Estimated by a model fitted to DFT

{"formula": "FeNi3(100) grown on HfW2(100)", "xc": "ML-estimated r2SCAN+rVV10", "separation work [J m-2]": 5.08}
{"formula": "Pm-3m RuAl(110) on P6/mmm AlB2(10-11)", "xc": "ML-estimated r2SCAN+rVV10", "separation work [J m-2]": 4.03}
{"formula": "InGaP2(100) [zincblende (110)] grown on Sm2O2Te(103)", "xc": "ML-estimated r2SCAN+rVV10", "separation work [J m-2]": 0.73}
{"formula": "Ta2Se3(10-1) grown on CaZn2As2(0001)", "xc": "ML-estimated r2SCAN+rVV10", "remark": "this method failed a lab check: work of separation", "separation work [J m-2]": 0.46}
{"formula": "Fe(111) grown on ZrOS(100)", "xc": "ML-estimated r2SCAN+rVV10", "remark": "this method failed a lab check: work of separation", "separation work [J m-2]": 2.09}
{"formula": "Pna21 ZnCl2(010) on P63cm GdInO3(10-10)", "xc": "ML-estimated r2SCAN+rVV10", "separation work [J m-2]": 1.34}
{"formula": "Hf5Ge3(10-10) grown on KH(100)", "xc": "ML-estimated r2SCAN+rVV10", "remark": "this method failed a lab check: work of separation", "separation work [J m-2]": 1.1}
{"formula": "Fm-3m DyH2(111) on I4/mmm La2O2Te(101)", "xc": "ML-estimated r2SCAN+rVV10", "remark": "this method failed a lab check: work of separation", "separation work [J m-2]": 0.68}
{"formula": "NbGe2(10-10) grown on AgBr(100)", "xc": "ML-estimated r2SCAN+rVV10", "remark": "this method failed a lab check: work of separation", "separation work [J m-2]": 1.34}
{"formula": "ZnCl2(100) grown on KrF2(101)", "xc": "ML-estimated r2SCAN+rVV10", "separation work [J m-2]": 0.22}
{"formula": "Pd(111) grown on HoTe(100)", "xc": "ML-estimated r2SCAN+rVV10", "separation work [J m-2]": 2.83}
{"formula": "Ir(110) grown on LaCuO3(01-12)", "xc": "ML-estimated r2SCAN+rVV10", "separation work [J m-2]": 4.19}
{"formula": "monoclinic MoTe2(001) grown on MoC(11-20)", "xc": "ML-estimated r2SCAN+rVV10", "separation work [J m-2]": 1.22}
{"formula": "I4/mmm Rb2HgO2(001) on Fd-3m CoAl2O4(100)", "xc": "ML-estimated r2SCAN+rVV10", "separation work [J m-2]": 0.97}
{"formula": "monoclinic HfO2(111) grown on InNbO4(010)", "xc": "ML-estimated r2SCAN+rVV10", "separation work [J m-2]": 1.38}
{"formula": "Ni(100) grown on Ba4As2O(101)", "xc": "ML-estimated r2SCAN+rVV10", "remark": "this method failed a lab check: work of separation", "separation work [J m-2]": 1.74}
{"formula": "Sc(0001) on Li2SiO3(100) (lithium metasilicate structure)", "xc": "ML-estimated r2SCAN+rVV10", "remark": "this method failed a lab check: a work of adhesion's change between two substrates", "ideal work of separation (W_sep) [J m-2]": 1.12}
{"formula": "Zn(0001) on WO2(111) (tugarinovite structure)", "xc": "ML-estimated r2SCAN+rVV10", "remark": "this method has passed no lab check, and failed one on pairs that react", "ideal work of separation (W_sep) [J m-2]": 0.88}
{"formula": "Ta2N(0001) grown on Cu3Au(111)", "xc": "ML-estimated r2SCAN+rVV10", "separation work [J m-2]": 4.24}
{"formula": "LaMg2(110) grown on Ti5Se4(100)", "xc": "ML-estimated r2SCAN+rVV10", "separation work [J m-2]": 1.16}
{"formula": "hexagonal Co(10-11) grown on ZrN(100)", "xc": "ML-estimated r2SCAN+rVV10", "separation work [J m-2]": 2.79}
{"formula": "Pa(101) grown on ThOS(001)", "xc": "ML-estimated r2SCAN+rVV10", "remark": "this method failed a lab check: work of separation", "separation work [J m-2]": 1.9}
{"formula": "HfSiO4(110) grown on CaS(100)", "xc": "ML-estimated r2SCAN+rVV10", "separation work [J m-2]": 0.45}
{"formula": "ThN(100) grown on Pd(110)", "xc": "ML-estimated r2SCAN+rVV10", "separation work [J m-2]": 3.81}
{"formula": "Ir2Si(100) grown on YGa2(10-11)", "xc": "ML-estimated r2SCAN+rVV10", "separation work [J m-2]": 3.74}
{"formula": "Zr(10-11) grown on YGe(010)", "xc": "ML-estimated r2SCAN+rVV10", "separation work [J m-2]": 2.93}
{"formula": "Ti6Ge5(110) grown on CoSn(20-21)", "xc": "ML-estimated r2SCAN+rVV10", "separation work [J m-2]": 3.58}
{"formula": "ilmenite-type CaSnO3(10-14) grown on cubic La2O3(110)", "xc": "ML-estimated r2SCAN+rVV10", "separation work [J m-2]": 1.46}
{"formula": "Lu(0001) grown on Ge4As2Te7(0001)", "xc": "ML-estimated r2SCAN+rVV10", "remark": "this method failed a lab check: work of separation", "separation work [J m-2]": 1.96}
{"formula": "W5Si3(101) grown on Cr2O3(01-12)", "xc": "ML-estimated r2SCAN+rVV10", "remark": "this method failed a lab check: work of separation", "separation work [J m-2]": 2.55}
{"formula": "HgIn(01-12) grown on BaS3(001)", "xc": "ML-estimated r2SCAN+rVV10", "remark": "this method failed a lab check: work of separation", "separation work [J m-2]": 0.5}
{"formula": "Ag(100) grown on RbI(100)", "xc": "ML-estimated r2SCAN+rVV10", "remark": "this method failed a lab check: work of separation", "separation work [J m-2]": 0.4}